Among its properties, TeSiO<sub>4</sub> has an ML-estimated heat of formation of -2.0 eV/atom.

The ML-estimated shear modulus G of AlInB4 is usually quoted as 75 GPa.

The ML-estimated band-gap energy of MgSc0.79Ga0.21O2 is 2.65 eV (room temperature).

Input parameters for TaTl<sub>3</sub>Se<sub>4</sub>: ML-estimated total thermal conductivity = 0.261 W/(m K)

Here we consider CsCu2Se2, which has an ML-estimated electrical resistivity of 212 μΩ cm.

Cd<sub>0.8</sub>Be<sub>0.2</sub>Te (room temperature) — ML-estimated thermal conductivity: 0.82 W/(m K)

ML-estimated hardness [Mo0.768Ti0.032B1.9C0.1] = 2363 HV

Ge0.995Fe0.005P2 (space group Pa-3) (room temperature) — ML-estimated phonon thermal conductivity: 11.7 W m⁻¹ K⁻¹